Machine-learning estimates, not calculations

| Compound | Case | Method | Binding energy of the +2 complex [eV] |
|---|---|---|---|
| hexagonal La2O3 | C on O's site next to Ta on La's site | ML-predicted HSE06 | 1.32 |